Rough figures, taken from calculations and perturbed at random.

With exchange and correlation described by approximate HSE06, the dopant energy at the interface relative to that in bulk In0.5Ga0.5As for a substitutional O impurity (As or P site) at the In0.5Ga0.5As/InP(001) interface (1.43 × 10¹⁴ atoms per square centimeter) is -0.21 eV.
We consider a P_{Si}-Be_{Si} pair in 4H-carborundum (P63mc), for which the approximate HSE06 binding energy of the complex ((Be_{Si}–P_{Si})⁰ from Be_{Si}⁻¹ + P_{Si}⁺¹, positive = bound) is 0.7 eV.
Result for the fluorine interstitial at the interface between AlN and the GaN(0001) substrate (2.85 × 10¹⁴ atoms per square centimeter), approximate HSE06 level, dopant energy at the interface relative to that in bulk AlN: 0.31 eV.
Approximate HSE06 predicts the maximum saddle-point energy of jumps in which the solute moves for Ga migration by the vacancy mechanism in TiO2 (I41/amd, anatase, on Ti's site, paired with a vacancy of Ti, charge -5) (remark: The guest and the vacancy have formal charges of one sign, so they may repel, and be kept together only by the definition) to be 2.2 eV.
For the upper bound on the 3D migration barrier of diffusion of interstitial vanadium in β-gallium sesquioxide (3+ charge state, unpaired electrons: 2) (remark: In r2SCAN a form with the displaced host atom further from the guest, or the host further rearranged, lies up to 0.2 eV below the lowest compact form), approximate r2SCAN yields 2.14 eV.
Approximate HSE06 puts the binding energy of the complex (neutral defects, positive = bound) for C on O's site next to Ti on Hf's site in monoclinic HfO2 (P21/c) at about 0.39 eV.
System: F as an interstitial at the interface of In0.5Ga0.5As on InP(001) (1.43×10¹⁴ per cm²); functional: approximate HSE06; site-energy difference ΔE (In0.5Ga0.5As interior − InP interior): -0.04 eV.
The short answer is that the approximate r2SCAN maximum saddle-point energy of jumps in which the solute moves for the Sn–vacancy pair moving on the Zn sublattice in wurtzite zinc monoxide (neutral charge state) is about 1.6 eV.
